Machine-learned estimates follow: all values approximate what the named method would give, and none is a calculation or measurement. Some random noise has been added.

If you need the relaxed work of separation (impurity left on the energetically preferred surface) for Zn(0001) on rutile-type TiO2(110) with 7.8 atoms of H per square nanometre where the two meet (remark: this method failed a lab check: a work of adhesion's change between two substrates), ML-predicted r2SCAN+rVV10 gives 0.3 J/m2.
[ML-predicted r2SCAN] The relaxed adhesion energy (work per area to split the interface, minimized over which surface keeps the impurity) for Mo(110) bonded to Sr-ended SrHfO3(101) (orthorhombic perovskite structure) with an amount of B equivalent to 0.44 ML in between (remark: not checked against measurements) is about 1.38 J/m².
The value we adopt for the ML-predicted r2SCAN work of separation after relaxation of the interface between Ga(010) and Nb2O5(111) (B-type pentoxide structure) containing C at a coverage of 1.62 ML (remark: not checked against measurements) is 0.6 J/m2.
Question: For the AgMg(110)/MoB2(10-14) (rhombohedral MoB2 structure) interface after the addition of 1.3e15 Cl atoms per square centimetre (remark: this method has passed no lab check, and failed one on pairs that react), what is the interfacial work of separation in ML-predicted r2SCAN+rVV10? Answer: about 0.8 J/m2.
Estimated relaxed film-substrate work of separation for CoAl(110) deposited over H at 4.2 atoms per nm² on Mo-ended Mo3Si(001) (A15 structure) (remark: this method has passed no lab check, and failed one on pairs that react) (ML-predicted r2SCAN+rVV10): about 3.2 J/m2.
We report the ML-predicted r2SCAN relaxed separation work (lower of the values for leaving the impurity on the film or on the substrate) for the Sr(001)/TiC(001) (rock salt structure) junction incorporating C at a coverage of 2/3 ML (remark: not checked against measurements) as 1.5 J/m².
According to ML-predicted r2SCAN+rVV10, the work of separation (relaxed separated slabs minus the joined interface, per unit area, with the impurity on its preferred side) for Re(0001) on PdSi(011) (MnP structure) with an amount of Si equivalent to 0.54 ML between them (remark: this method has passed no lab check, and failed one on pairs that react) equals 2.6 J/m2.
Estimated relaxed work of separation (cost per unit area of detaching the film, with the impurity on the more favourable face) for W(110) bonded to TiC(001) (rock salt structure) with O at an areal density of 13.1 nm^-2 in between (remark: not checked against measurements) (ML-predicted r2SCAN): 0.0 J/m2.
The entry for Bi(0001) on BaO-ended BaTiO3(001) (cubic perovskite structure) with 1.2e15 atoms/cm² of S where the two meet (remark: this method failed a lab check: a work of adhesion's change between two substrates) records the ML-predicted r2SCAN+rVV10 relaxed separation work (lower of the values for leaving the impurity on the film or on the substrate) as 0.3 J/m2.
